Machine-learning estimates, not calculations

## monoclinic HfO<sub>2</sub> [#14], Ba<sub>Hf</sub>–Re<sub>Hf</sub>
ML-predicted HSE06 results
pairing energy (positive if bound) for Ba<sub>Hf</sub><sup>2-</sup> + Re<sub>Hf</sub><sup>2+</sup> → (Ba<sub>Hf</sub>–Re<sub>Hf</sub>)<sup>0</sup>: 1.29 eV

## Si, Al<sub>Si</sub>–Pd<sub>Si</sub>
surrogate HSE06 results
pairing energy (positive if bound) for E<sub>F</sub> = E<sub>v</sub> + E<sub>g</sub>/2: 0.7 eV

## β-Ga<sub>2</sub>O<sub>3</sub>, Ag<sub>Ga</sub>–Al<sub>Ga</sub>
surrogate HSE06 results
remark: shallow levels aren't counted
acceptor ionization energy (0/-): 1.51 eV

## 4H-SiC, V<sub>C</sub>-mediated Ru<sub>C</sub> diffusion, q = 0
estimated r²SCAN results
migration barrier: 4 eV